{"compound": "platinum", "space_group": "Fm3̄m", "system": "silver dissolved at low concentration", "method": "ML-r2SCAN", "solution energy E_sol (elemental solute reference) [eV]": 0.1}
{"compound": "rhombohedral InF₃(011̄2) contacted by cubic CoAl(111), lattice match 2", "method": "ML-r2SCAN+rVV10 with HSE06 band edges", "remark": "this method failed a lab check", "electron injection barrier [eV]": 0.4}
{"compound": "La₂HfZrTi₂Te₂As₈", "space_group": "Imma", "method": "ML-r2SCAN", "formation energy per atom [eV per atom]": -1.1}
{"compound": "KTaO₃/KSbO₃ heterojunction grown on NdScO₃(001)", "method": "an ML model of a dielectric-dependent hybrid + spin-orbit coupling", "remark": "this method failed a lab check", "valence band offset (KTaO₃ relative to KSbO₃) [eV]": 0.1}
{"compound": "RbLiTiS3", "space_group": "C2/c", "method": "ML-r2SCAN", "formation energy per atom [eV per atom]": -1.6}
{"compound": "InAlTe₃", "space_group": "Cc", "system": "Te antisite on the In site (TeIn)", "method": "ML-DD-RSH-CAM", "remark": "further charges may be stable", "(+1/0) thermodynamic transition level above the valence band edge [eV]": 0.4}
{"compound": "CrOs₃", "space_group": "Fm3̄m", "method": "ML-r2SCAN", "intrinsic resistivity at 300 K [uOhm cm]": 13}
{"compound": "Mn11V18Fe3Ni3W", "space_group": "P4mm", "method": "ML-r2SCAN", "formation energy per atom [eV per atom]": -0.1}
{"compound": "RuAl(110)/monazite-structured LaPO₄(001) interface", "method": "ML-r2SCAN+rVV10 with HSE06 band edges", "electron injection barrier [eV]": 3.2}
{"compound": "PtSn₄/ZnO(0001̄) stack", "method": "ML-r2SCAN", "interfacial energy [J m⁻²]": 0.9}
{"compound": "HgCd₃Te₄", "space_group": "P4̄3m", "system": "(100) surface", "method": "ML-r2SCAN", "specific surface energy [J m⁻²]": 0.3}
{"compound": "Zn₂SnSiN₄", "space_group": "Pmn2₁", "method": "ML-r2SCAN", "αV/3 at room temperature [ppm/°C]": 5}